Machine-learning estimates for real and hypothetical materials.

## Ba2YGaS5 (Cmc21)
ML-r²SCAN+rVV10 and r²SCAN results
total infrared intensity: 3425 km/mol

## NaCaAs (P4/nmm, tetragonal)
ML-r2SCAN results
total infrared intensity: 702 km/mol

## Sr₄PtO₆ (Pnma, orthorhombic)
ML-r2SCAN results
total infrared intensity: 6587 km/mol

## RaSr4Te5 (I4/mmm)
ML-r²SCAN+rVV10 and r²SCAN results
total infrared intensity: 1579 km/mol